Surrogate-model predictions

| Compound | Symmetry | System | Theory | Result |
|---|---|---|---|---|
| wurtzite ZnO | P63mc | Cu on Zn's site next to Ge on Zn's site | ML-estimated hybrid DFT (HSE06) | pairing energy (energy cost of separating the pair) for neutral pair from neutral constituents 0.62 eV |
| rocksalt MgO | - | complex formed by a Na-on-Mg substitution and a Sn-on-Mg substitution | ML-estimated hybrid DFT (HSE06) | pairing energy (energy cost of separating the pair) for (Na$_\text{Mg}$-Sn$_\text{Mg}$)$^{-1}$ from Na$_\text{Mg}^{-1}$ + Sn$_\text{Mg}^{0}$ 0.1 eV |
| CuAu-I ordered InGaAs$_{2}$ | P-4m2 | complex formed by a B-on-In substitution and vanadium in an interstitial position, long-range-ordered alloy | surrogate hybrid DFT (HSE06) | pairing energy (energy cost of separating the pair) for (B$_\text{In}$-vanadium$_\text{i}$)$^{+1}$ from B$_\text{In}^{0}$ + vanadium$_\text{i}^{+1}$ 0.42 eV |
| HfZrO$_{4}$ | Pc | complex formed by a Se-on-O substitution and Cu in an interstitial position, long-range-ordered alloy | ML-hybrid DFT (HSE06) | pairing energy (energy cost of separating the pair) for (Se$_\text{O}$-Cu$_\text{i}$)$^{+6}$ from Se$_\text{O}^{+4}$ + Cu$_\text{i}^{+2}$ -0.98 eV |
| cubic Sc$_{2}$O$_{3}$ | - | complex formed by a B-on-Sc substitution and H in an interstitial position | estimated hybrid DFT (HSE06) | pairing energy (energy cost of separating the pair) for (B$_\text{Sc}$-H$_\text{i}$)$^{-1}$ from B$_\text{Sc}^{0}$ + H$_\text{i}^{-1}$ 1.3 eV |
| zincblende GaP | - | complex formed by a Te-on-P substitution and C in an interstitial position | ML-hybrid DFT (HSE06) | pairing energy (energy cost of separating the pair) for Fermi level in the middle of the gap 0.28 eV |
| monoclinic HfO$_{2}$ | P2$_{1}$/c | complex formed by a Si-on-O substitution and a Ta-on-Hf substitution | estimated hybrid DFT (HSE06) | pairing energy (energy cost of separating the pair) for (Si$_\text{O}$-Ta$_\text{Hf}$)$^{+1}$ from Si$_\text{O}^{0}$ + Ta$_\text{Hf}^{+1}$ 0.7 eV |
| tungstenite (WS$_{2}$) | P6$_{3}$/mmc | complex formed by a Cd-on-W substitution and a Mn-on-W substitution | surrogate hybrid DFT (HSE06) | pairing energy (energy cost of separating the pair) for neutral pair from neutral constituents 0.89 eV |